{"compound": "glassy Ge-Te-Se-Sn (38 at.% Te, 8 at.% Se and 4 at.% Sn, balance Ge)", "method": "ML-r2SCAN with HSE06's shift", "remark": "a learned potential made the glass; this method failed a lab check", "estimated Tauc gap [eV]": 0.4}
{"compound": "Ca8Mo15NbO32", "space_group": "C2/m, #12", "method": "ML-HSE", "estimated electronic band gap [eV]": 1.7}
{"compound": "Pmn21 Te2SO7(010) on Fd-3m Si(100)", "method": "ML-r2SCAN+rVV10 with HSE06 band edges", "valence-band edge of Te2SO7 above that of Si [eV]": -3.2}
{"compound": "Ga2In4O24Sr9", "space_group": "C2/m, #12", "method": "ML-r2SCAN+U", "effective mass of a hole (m*_h) [m0]": 4}
{"compound": "amorphous SiO2/HfO2 with an oxide layer of 50% Bi and 50% La", "method": "ML-r²SCAN", "remark": "a learned potential made the glass; this method failed a lab check; the HfO2 is largely crystalline", "ΔVt [V]": -0.71}
{"compound": "Ge7Rb2Si", "space_group": "Fmm2, #42", "system": "Sb(Ge) center, in the growth that favours it most", "method": "ML-r2SCAN with HSE06 band edges", "remark": "further charges may be stable", "formation energy with the Fermi level at midgap [eV]": 0.7}
{"compound": "C11H8Cl2N2OS", "space_group": "P-1, #2", "method": "ML-r2SCAN+rVV10", "CBM effective mass [m0]": 6}
{"compound": "4H-SiC/a-Ta0.8Mg0.2O2.2 interface", "method": "ML-r2SCAN with hybrid band edges", "remark": "a learned potential made the glass; this method failed a lab check", "conduction-band edge of Ta0.8Mg0.2O2.2 above that of 4H-SiC [eV]": 0.4}
{"compound": "HfMg", "space_group": "R-3m, #166", "system": "(0001)-oriented surface", "method": "ML-r²SCAN", "work function Φ [eV]": 3.7}
{"compound": "Al(001) on MgGa2O4(001) (spinel structure)", "method": "ML-r2SCAN+rVV10 with HSE06 band edges", "n-type Schottky barrier [eV]": 0.7}
{"compound": "In2UN4", "space_group": "Fd-3m", "system": "(331) surface", "method": "ML-r²SCAN", "DFT-r2SCAN adsorption energy of atomic nitrogen [eV]": 1.2}
{"compound": "Gd2O5V", "space_group": "Cm, #8", "method": "ML-r2SCAN+U", "shear modulus μ [GPa]": 49}
{"compound": "amorphous Hf85Zr8Si7 oxynitride with 50% N", "method": "ML-r2SCAN with HSE06's shift", "remark": "a learned potential made the glass; this method failed a lab check", "estimated Tauc gap [eV]": 3.3}
{"compound": "Cu5Ga6GeMg9Ni", "space_group": "P4/mmm, #123", "method": "ML-r²SCAN", "estimated electronic band gap [eV]": 0.0}
{"compound": "glassy Zr-Hf-Si-O (cation ratio Zr:Hf:Si = 47:31:22)", "method": "ML-r2SCAN+rVV10", "remark": "a learned potential made the glass", "modulus of elasticity in tension [GPa]": 121}
{"compound": "CdSn2Sr2", "space_group": "Cmc2_1, #36", "method": "ML-HSE06 with spin-orbit coupling", "estimated electronic band gap [eV]": 0.0}